Predictions of a model fitted to DFT for known or invented materials (not first-principles results):

Crystal & Method & Fröhlich polaron coupling constant for holes \\
\hline
aluminogermanate sodalite Li$_4$Al$_3$Ge$_3$O$_{12}$Cl & ML-DFT (r2SCAN) & 12.9 \\